Estimates, from a fitted model

Columns: ML-estimated thermal conductivity [W/(m K)]; ML-estimated Debye temperature [K]; ML-estimated rigidity modulus [GPa]; ML-estimated volume per atom V₀ [Å³]
Mg0.08Cd0.92S, 5.7, 219, 17.1, 24.7
TiRu4Sb12, 2.04, 278, 56, 22.3
NaTe3Ag5, 0.223, 138, 11.3, 24.4
Cd0.7Zn0.3Te, 2.57, 176, 16.4, 31.7
Tb2Ti2Te7, 1.50, 190, 23.7, 28.1
Pb0.7Sn0.3S, 0.69, 204, 26.2, 25.6
Mg2Ge0.7Si0.3, 3.88, 498, 47.2, 21.6
Tb2Mo4S11, 3.61, 332, 44.4, 18.89
KIn, 1.28, 163, 8.0, 36.3
MgH4SO6, 1.86, 484, 23.7, 9.36
Sr2CaTl2O6, 1.70, 318, 46.0, 15.08
TlGa2AgSe4 (I-42d, #122), 0.51, 184, 16.2, 25.7
Mg0.14GeFe1.86O4, 3.82, 489, 55, 10.82
Ga7GeTe18, 0.99, 192, 18.5, 31.2
Eu7GdO12 (I212121), 3.52, 354, 56, 15.66
Ca6PtS8, 2.09, 344, 33.4, 22.4